| Formula | Space group | Method | Remark | Top optical phonon [cm⁻¹] |
|---|---|---|---|---|
| Ba2HfZrSe6 | P42mc | ML-r2SCAN+rVV10 | without LO-TO splitting | 280 |
| La2OSn | Cmcm | ML-r2SCAN+rVV10 | without LO-TO splitting | 361 |